Estimates from a network trained on simulations for materials that may not exist (not simulated directly):

ML-r2SCAN run on Nb4CrGe3 [I4/mcm] finished: 33 component of the elastic stiffness tensor in Voigt notation = 331 GPa
ML-r2SCAN run on Ge4Nb3Sc2 [Pnma] finished: 33 component of the elastic stiffness tensor in Voigt notation = 258 GPa
ML-r2SCAN run on La2MnIr4P3 [P-4m2] finished: 33 component of the elastic stiffness tensor in Voigt notation = 275 GPa
ML-r2SCAN run on CGeSc2Ta [P4/mmm] finished: 33 component of the elastic stiffness tensor in Voigt notation = 340 GPa
ML-r2SCAN+rVV10 run on Al3I48Rh9Sm3Tb [P-1] finished: 33 component of the elastic stiffness tensor in Voigt notation = 27 GPa
ML-r2SCAN+rVV10 run on Ba4OI6 [P63mc] finished: 33 component of the elastic stiffness tensor in Voigt notation = 39 GPa
ML-r2SCAN run on AgAuNbRh [I-4m2] finished: 33 component of the elastic stiffness tensor in Voigt notation = 272 GPa
ML-r2SCAN run on CaCoH6Li [F-43m] finished: 33 component of the elastic stiffness tensor in Voigt notation = 106 GPa
ML-r2SCAN run on Al4Ni5Ta [P4/mmm] finished: 33 component of the elastic stiffness tensor in Voigt notation = 238 GPa
ML-r2SCAN run on Ir3Zn4Ga2 [C2/m] finished: 33 component of the elastic stiffness tensor in Voigt notation = 280 GPa
ML-r2SCAN+rVV10 run on Cs3Sb [P6_3cm] finished: 33 component of the elastic stiffness tensor in Voigt notation = 18 GPa
ML-r2SCAN+rVV10 run on KSe2Yb [P222] finished: 33 component of the elastic stiffness tensor in Voigt notation = 61 GPa
ML-r2SCAN run on B3CoTa [Cmcm] finished: 33 component of the elastic stiffness tensor in Voigt notation = 624 GPa
ML-r2SCAN run on BiO12Se4V [P2_1/c] finished: 33 component of the elastic stiffness tensor in Voigt notation = 74 GPa
ML-r2SCAN run on AlAu3Y4 [Pmm2] finished: 33 component of the elastic stiffness tensor in Voigt notation = 121 GPa
ML-r2SCAN run on Pd12Pt3Zn [P4/mmm] finished: 33 component of the elastic stiffness tensor in Voigt notation = 245 GPa
ML-r2SCAN run on AuCu6Rh [I422] finished: 33 component of the elastic stiffness tensor in Voigt notation = 216 GPa
ML-r2SCAN+rVV10 run on Nb2S [P4/nmm] finished: 33 component of the elastic stiffness tensor in Voigt notation = 76 GPa
ML-r2SCAN run on La4MnAs2Rh [Cmmm] finished: 33 component of the elastic stiffness tensor in Voigt notation = 101 GPa
ML-r2SCAN run on Al2Fe6Rh29Sc3 [R-3m] finished: 33 component of the elastic stiffness tensor in Voigt notation = 364 GPa
ML-r2SCAN+rVV10 run on ClF16H14NO3S [P1] finished: 33 component of the elastic stiffness tensor in Voigt notation = 26 GPa
ML-r2SCAN+rVV10 run on Rb2PtGe2 [Cmcm] finished: 33 component of the elastic stiffness tensor in Voigt notation = 78 GPa
ML-r2SCAN run on Pd3Pb2S2 [R-3m] finished: 33 component of the elastic stiffness tensor in Voigt notation = 98 GPa
ML-r2SCAN+U run on LiO9PbV3 [P2_12_12_1] finished: 33 component of the elastic stiffness tensor in Voigt notation = 89 GPa